{"formula": "cubic AgBr(110)/tetragonal InPS₄(100) stack", "xc": "ML-r²SCAN+rVV10 with HSE06 band edges", "valence band step from InPS₄ to AgBr [eV]": 1.12}
{"formula": "β-Bi₀.₂₅Ga₁.₇₅O₃/β-AlIn₀.₂₅Ga₀.₇₅O₃ heterostructure, pseudomorphic on β-Ga₂O₃(010)", "xc": "an ML model of a dielectric-dependent hybrid + spin-orbit coupling", "remark": "this method failed a lab check", "conduction band step from β-Bi₀.₂₅Ga₁.₇₅O₃ to β-AlIn₀.₂₅Ga₀.₇₅O₃ [eV]": 0.79}
{"formula": "cadmium indium telluride", "sg": "I4̄", "xc": "ML-r²SCAN+rVV10", "lattice contribution to the thermal conductivity at 300 K (directional average, single isotope per element, r2SCAN + BTE) [W/(m·K)]": 2.75}
{"formula": "cerium(III) zirconate pyrochlore", "xc": "ML-hybrid DFT (HSE06)", "high-frequency dielectric constant ε∞": 4.24}